1. NaRaPO₄ in P3m1: ML-r²SCANh electronic dielectric constant 2.61
2. CuGaO₂ in P6₃/mmc: ML-HSE06 electronic dielectric constant 4.72
3. LuSbO₄ in C2/c: ML-HSE06 electronic dielectric constant 3.92
4. Na₂U₂O₇ in I4/mcm: ML-r²SCAN electronic dielectric constant 4.12
5. PbAs₂Te₄ in Pnma: ML-r²SCAN electronic dielectric constant 27.2
6. Ag₂ZnO₂ in P4₃2₁2: ML-HSEsol electronic dielectric constant 5.50
7. NiIn₂F₆ in P-1: ML-HSE06 electronic dielectric constant 2.94
8. ZnTa₂O₆ in C2: ML-r²SCAN r2SCAN electronic dielectric constant 4.84